B$_2$MnO$_8$Si$_2$ ($\bar{1}$21) surface (P$\bar{1}$)
functional: ML-r2SCAN+U+rVV10
ionization potential: 6.5 eV

BaO$_5$SrTe (001) surface (Pnma)
functional: ML-r2SCAN
ionization potential: 4.5 eV

Mg2TeSe (Pmmn), (001) surface
functional: ML-r2SCAN+rVV10
ionization potential: 5.4 eV

NaNbO$_6$SrTi (100) surface (P4/nmm)
functional: ML-r2SCAN
ionization potential: 5.9 eV

Ba$_6$F$_{26}$Mg$_7$ (101) surface (Immm)
functional: ML-r2SCAN
ionization potential: 7.8 eV

Ca$_5$O$_8$ (0001) surface (R$\bar{3}$m)
functional: ML-r2SCAN+U
ionization potential: 5.1 eV

CaO$_3$Pb (0001) surface (R$\bar{3}$)
functional: ML-r2SCAN
ionization potential: 4.7 eV

Ba$_2$NiO$_6$U (100) surface (P2$_1$/c)
functional: ML-r2SCAN+U
ionization potential: 5.1 eV

Li$_3$Se$_4$Si (001) surface (P$\bar{1}$)
functional: ML-r2SCAN+rVV10
ionization potential: 5.3 eV

Bi$_2$Mg$_4$O$_9$ (0001) surface (P$\bar{3}$c1)
functional: ML-r2SCAN+rVV10
ionization potential: 6.0 eV

lisitsynite (BKO$_6$Si$_2$), (120) slab
functional: ML-r2SCAN+D4
ionization potential: 5.8 eV

Ag$_2$HfK$_2$S$_4$ (101) surface (C222)
functional: ML-r2SCAN+rVV10
ionization potential: 4.7 eV

AgFe$_2$GaS$_4$ (102) surface (I$\bar{4}$2m)
functional: ML-r2SCAN+rVV10
ionization potential: 5.4 eV

Cs$_2$F$_4$Hg (001) surface (I4/mmm)
functional: ML-r2SCAN+rVV10
ionization potential: 5.1 eV

BO (Pnnm), (010) surface
functional: ML-r2SCAN
ionization potential: 6.7 eV

Bi$_2$O$_7$Si$_2$ (211) surface (Fd$\bar{3}$m)
functional: ML-r2SCAN
ionization potential: 5.7 eV

AuS$_4$V (11$\bar{1}$) surface (C2/c)
functional: ML-r2SCAN
ionization potential: 6.0 eV

PbS (121) surface (P4$_2$/m)
functional: ML-r2SCAN
ionization potential: 4.9 eV

Ge$_2$MoN$_4$ (10$\bar{1}$1) surface (P6$_3$/mmc)
functional: ML-r2SCAN+rVV10
ionization potential: 5.1 eV

MgScTiN3 (C2/m), (131) surface
functional: ML-r2SCAN
ionization potential: 4.1 eV

C10H12MnO4P (P-1), (1-10) surface
functional: ML-r2SCAN+rVV10
ionization potential: 5.2 eV

Na$_2$S$_2$Sn (100) surface (Pbcn)
functional: ML-r2SCAN+rVV10
ionization potential: 4.4 eV

ordered Ga$_{0.5}$Al$_{1.5}$S$_3$ (100) surface (P2$_1$/c)
functional: ML-r2SCAN
ionization potential: 6.8 eV

ordered HgSe$_{0.5}$S$_{0.5}$ (10$\bar{1}$4) surface (R$\bar{3}$m)
functional: ML-r2SCAN+rVV10
ionization potential: 5.3 eV

GeO$_3$Ti (130) surface (Cmcm)
functional: ML-r2SCAN
ionization potential: 5.1 eV

BeHgSe$_2$ (10$\bar{1}$4) surface (R$\bar{3}$m)
functional: ML-r2SCAN+rVV10
ionization potential: 5.8 eV

AlMgN$_3$Ti (101) surface (P2$_1$)
functional: ML-r2SCAN
ionization potential: 4.9 eV

Br$_2$InK (110) surface (P2$_1$3)
functional: ML-r2SCAN+rVV10
ionization potential: 5.1 eV

O$_7$Sn$_3$Zn (110) surface (Pmn2$_1$)
functional: ML-r2SCAN+rVV10
ionization potential: 7.3 eV

CdMn$_4$O$_8$ (110) surface (Cmm2)
functional: ML-r2SCAN
ionization potential: 5.4 eV

Zn2TeS (P-4m2), (112) surface
functional: ML-r2SCAN+rVV10
ionization potential: 5.7 eV

HgI$_3$K (511) surface (Cmc2$_1$)
functional: ML-r2SCAN+rVV10
ionization potential: 6.2 eV